compound & symmetry & functional & hole effective mass m$_{p}$* [m0] \\
\hline
rhombohedral Al$_{2}$MnO$_{15}$Ta$_{4}$ & R3m & ML-r2SCAN & 3.7 \\
(NO)(B2F7) & P1 & ML-r2SCAN+rVV10 & 24.9 \\
trigonal F$_{6}$FrNaPb & P312 & ML-r2SCAN & 18.0 \\
BeGeN2 & I-42d & ML-r2SCAN & 0.91 \\